According to ML-r²SCAN+rVV10 with HSE06 band edges, I4/mcm AgAuF4(110) on P-4m2 AlInP2(100) [zincblende (110)] has a hole barrier from AgAuF₄ into AlInP₂ of -1.20 eV.
According to ML-r²SCAN+rVV10 with HSE06 band edges, Amm2 BaTiO3(010) on Pmn21 AgCu2PS4(110) has a hole barrier from BaTiO₃ into AgCu₂PS₄ of -1.97 eV.
According to ML-r²SCAN+rVV10 with HSE06 band edges, the rhombohedral MgPdF₆ (0001)/tetragonal Ba₂OTe (001) heterojunction has a hole barrier from MgPdF₆ into Ba₂OTe of -3.41 eV.
According to ML-r²SCAN+rVV10 with HSE06 band edges, the rhombohedral InSe (0001)/tetragonal MnF₂ (100) heterojunction has a hole barrier from InSe into MnF₂ of 1.64 eV.
At the ML-r²SCAN+rVV10 with HSE06 band edges level, the rhombohedral Sb₂Te₂Se (0001)/trigonal SiO₂ (10-10) heterojunction shows a hole barrier from Sb₂Te₂Se into SiO₂ of 4.05 eV.
According to ML-r²SCAN+rVV10 with HSE06 band edges, the α-NaFeO2-type KBiS₂ (10-14)/cubic BaSnO₃ (100) heterojunction has a hole barrier from KBiS₂ into BaSnO₃ of 1.49 eV.
At the ML-r²SCAN+rVV10 with HSE06 band edges level, the cubic AlSb (100)/cubic TiNiSn (100) heterojunction shows a hole barrier from AlSb into TiNiSn of 0.16 eV.
At the ML-r²SCAN+rVV10 with HSE06 band edges level, the cubic ZnGa₂O₄ (111)/cubic TiPtSn (110) heterojunction shows a hole barrier from ZnGa₂O₄ into TiPtSn of -3.57 eV.
According to ML-r²SCAN+rVV10 with HSE06 band edges, the rhombohedral NaHF₂ (01-12)/cubic Li₂S (110) heterojunction has a hole barrier from NaHF₂ into Li₂S of -5.25 eV.
According to ML-r²SCAN+rVV10 with HSE06 band edges, the rhombohedral MgCN₂ (01-12)/columbite-type CaNb₂O₆ (010) heterojunction has a hole barrier from MgCN₂ into CaNb₂O₆ of 1.86 eV.
At the ML-r²SCAN+rVV10 with HSE06 band edges level, the hexagonal Nd₂O₃ (0001)/ilmenite-type CaSnO₃ (0001) heterojunction (remark: 4f levels left out) shows a hole barrier from Nd₂O₃ into CaSnO₃ of 0.81 eV.
According to ML-r²SCAN+rVV10 with HSE06 band edges, the tetragonal Si₃Ge (110) [diamond structure (100)]/cubic KMnF₃ (100) heterojunction has a hole barrier from Si₃Ge into KMnF₃ of 1.82 eV.
According to ML-r²SCAN+rVV10 with HSE06 band edges, the trigonal BeF₂ (10-10)/rhombohedral Al₂O₃ (0001) heterojunction has a hole barrier from BeF₂ into Al₂O₃ of -3.07 eV.
At the ML-r²SCAN+rVV10 with HSE06 band edges level, the hexagonal GaS (0001)/cubic Si (100) heterojunction, coincidence cell 4 shows a hole barrier from GaS into Si of -0.93 eV.
At the ML-r²SCAN+rVV10 with HSE06 band edges level, the tetragonal BaTe₂ (101)/tetragonal ZnSnP₂ (110) heterojunction shows a hole barrier from BaTe₂ into ZnSnP₂ of 0.34 eV.
At the ML-r²SCAN+rVV10 with HSE06 band edges level, the hexagonal WSe₂ (0001)/matlockite-type BaHBr (101) heterojunction shows a hole barrier from WSe₂ into BaHBr of 1.06 eV.